compound & theory & remark & predicted Tauc gap [eV] \\
\hline
a-SiSbSe (atomic ratio Si:Sb:Se = 36:51:13) & ML-r²SCAN with HSE06's shift & a learned potential made the glass; this method failed a lab check & 0.4 \\
a-SiYO$_{x}$N$_{y}$ (Si:Y = 81:19, O:N = 28:72) & ML-r²SCAN with HSE06's shift & a learned potential made the glass; this method failed a lab check & 4.4 \\
a-SiAsTe (atomic ratio Si:As:Te = 50:6:44) & ML-r²SCAN with HSE06's shift & a learned potential made the glass; this method failed a lab check & 1.1 \\
a-InTeSeS (atomic ratio In:Te:Se:S = 6:84:3:7) & ML-r²SCAN with HSE06's shift & a learned potential made the glass; this method failed a lab check & 0.5 \\
a-Si30.3Ca6.3B5.5O23.1N34.7 & ML-r²SCAN with HSE06's shift & a learned potential made the glass; this method failed a lab check & 4.9 \\
a-Hf23Ti5.7Te4.7O66.7 & ML-r²SCAN with HSE06's shift & a learned potential made the glass; this method failed a lab check & 4.1 \\
a-Lu21Hf9.5B7.6O61.9 & ML-r²SCAN with HSE06's shift & a learned potential made the glass; this method failed a lab check & 5.6 \\
amorphous Hf56Al28Si16 oxide & ML-r²SCAN with HSE06's shift & a learned potential made the glass; this method failed a lab check & 5.8 \\
a-Al15.3Mg12.9Si12O59.8 & ML-r²SCAN with HSE06's shift & a learned potential made the glass; this method failed a lab check & 5.7 \\
a-Si15.6Ge14.6Al3.7O66 & ML-r²SCAN with HSE06's shift & a learned potential made the glass; this method failed a lab check & 5.4 \\
a-GeAsSe (atomic ratio Ge:As:Se = 34:3:63) & ML-r²SCAN with HSE06's shift & a learned potential made the glass; this method failed a lab check & 1.4 \\
amorphous Ti38Ta34Te28 oxide & ML-r²SCAN with HSE06's shift & a learned potential made the glass; this method failed a lab check & 3.9 \\
amorphous Si65Al18Ca17 oxynitride with 17% N & ML-r²SCAN with HSE06's shift & a learned potential made the glass; this method failed a lab check & 5.9 \\
a-Hf23.9Y9.2La2.1O64.8 & ML-r²SCAN with HSE06's shift & a learned potential made the glass; this method failed a lab check & 5.5 \\
non-crystalline Sn$_{0.54}$Ga$_{0.32}$Zn$_{0.14}$O$_{1.7}$ & ML-r²SCAN with HSE06's shift & a learned potential made the glass; this method failed a lab check & 2.4 \\
amorphous Al95Si5 oxide & ML-r²SCAN with HSE06's shift & a learned potential made the glass; this method failed a lab check & 5.6 \\
a-Al26.4B13.6O60 & ML-r²SCAN with HSE06's shift & a learned potential made the glass; this method failed a lab check & 6.3 \\
NbSn metallic glass (atomic ratio Nb:Sn = 76:24) & ML-r²SCAN with HSE06's shift & a learned potential made the glass; this method failed a lab check & 2.6 \\
amorphous Si62Mg38 oxynitride with 46% N & ML-r²SCAN with HSE06's shift & a learned potential made the glass; this method failed a lab check & 5.0 \\
a-Hf15.2Si10.8Zr5.4La2.4O66.3 & ML-r²SCAN with HSE06's shift & a learned potential made the glass; this method failed a lab check & 5.6 \\
a-SnGeSe (atomic ratio Sn:Ge:Se = 15:39:46) & ML-r²SCAN with HSE06's shift & a learned potential made the glass; this method failed a lab check & 0.7 \\
a-Sc20.4La19.6O60 & ML-r²SCAN with HSE06's shift & a learned potential made the glass; this method failed a lab check & 5.2 \\
a-Al17.8Si8.7Ta5.1Sc4.7O63.8 & ML-r²SCAN with HSE06's shift & a learned potential made the glass; this method failed a lab check & 5.4 \\
a-Si20.8Ge11.7B1O66.5 & ML-r²SCAN with HSE06's shift & a learned potential made the glass; this method failed a lab check & 5.9 \\